Wherever a method is named below, the value is a machine-learned estimate of what it would give, not a calculation or measurement. Some random noise has been added.

The interface segregation energy (referenced to the dopant inside the semiconductor, negative if the best interface site attracts it) for interstitial C at the buried interface of Zr₂Ag (relaxed from COD 1509570)-covered Si(001) (remark: an idealized interface), according to ML-predicted r2SCAN meta-GGA, is -3.5 eV.
The short answer is that the ML-predicted r2SCAN meta-GGA interface segregation energy (referenced to the dopant inside the semiconductor, negative if the best interface site attracts it) for a single Li interstitial at the interface between Bi and Ge(111) (remark: an idealized interface) is -0.4 eV.
The ML-predicted r2SCAN meta-GGA result for the best-site segregation energy (interface minus semiconductor interior) of the Os/Si(111) interface with one Ta atom in an interstitial position (remark: an idealized interface) is -2.7 eV.
Entry for one B atom in an interstitial position where IrGe meets Si(111) (remark: an idealized interface): ML-predicted r2SCAN meta-GGA interface segregation energy (referenced to the dopant inside the semiconductor, negative if the best interface site attracts it) = about -2.9 eV.
Based on ML-predicted r2SCAN meta-GGA, the segregation energy (negative when the best interface site is more stable than a site inside the semiconductor) for interstitial Hf at the boundary between Ge(110) and a film of ZrSi₂ (remark: an idealized interface) is estimated at -2.25 eV.
Applied to an interface between amorphous La₀.₆Al₀.₄O₁.₅ and Ge(001) containing one Bi atom in place of a host Ge atom (remark: an idealized interface; a learned potential made the glass), ML-predicted r2SCAN meta-GGA gives the solute segregation energy (energy with the dopant at its preferred interface site less that with it in the semiconductor) as -0.35 eV.
Based on ML-predicted r2SCAN meta-GGA, the segregation energy (dopant energy at the best interface site minus that inside the semiconductor) for As at a site normally held by Si at the boundary between Si(001) and a film of Er (remark: an idealized interface) is estimated at about -2.18 eV.
System: a single Sn atom replacing Si where PtGa₂ meets SiGe(110) (remark: an idealized interface); functional: ML-predicted r2SCAN meta-GGA; interface segregation energy (referenced to the dopant inside the semiconductor, negative if the best interface site attracts it): -0.6 eV.
